Formula, Functional, Remark, Result
Al0.875Ga0.125As0.8125P0.1875/ZnMgSe (Zn fraction 0.3125) grown on GaAs(001), ML-HSE06+SOC, this method failed a lab check, conduction band offset ΔEc (positive if lower in Al0.875Ga0.125As0.8125P0.1875) 0.02 eV
ZnSSe (Se fraction 0.375)/Zn0.5625Mg0.4375S0.625Se0.375 grown on AlAs0.5P0.5(001), ML-HSE06+SOC, this method failed a lab check, conduction band offset ΔEc (positive if lower in ZnS0.625Se0.375) 0.11 eV
In0.0625Al0.375Ga0.5625N/AlGaN (Al fraction 0.4375) grown on Al0.6875Ga0.3125N(0001), ML-HSE06+SOC, this method failed a lab check, conduction band offset ΔEc (positive if lower in In0.0625Al0.375Ga0.5625N) 0.31 eV
Cd0.5Mg0.5S0.5Se0.5/HgS grown on InP(001), ML-HSE06+SOC, this method failed a lab check, conduction band offset ΔEc (positive if lower in Cd0.5Mg0.5S0.5Se0.5) -1.39 eV
InAs/GaAsSb (Sb fraction 0.5) grown on Hg0.25Cd0.75S(001), ML-HSE06+SOC, this method failed a lab check, conduction band offset ΔEc (positive if lower in InAs) 0.67 eV
Si0.59375Ge0.40625/Si0.3125Ge0.6875 on Si0.5Ge0.5(001), ML-HSE06+SOC, this method failed a lab check, conduction band offset ΔEc (positive if lower in Si0.59375Ge0.40625) 0.21 eV
GaAsSb (Sb fraction 0.0625)/AlGaAs (Al fraction 0.25) grown on GaAs(001), ML-HSE06+SOC, this method failed a lab check, conduction band offset ΔEc (positive if lower in GaAs0.9375Sb0.0625) 0.22 eV
SiGe (Ge fraction 0.90625)/AlAs0.8125P0.0625Sb0.125 grown on GaAs(001), ML-HSE06+SOC, this method failed a lab check, conduction band offset ΔEc (positive if lower in Si0.09375Ge0.90625) -0.10 eV